Calculated results with some random noise added

[approximate HSE06] Si3N4 (P63/m), migration of the Br interstitial, β-phase, q=+1: migration barrier along [0 0 1] = 0.16 eV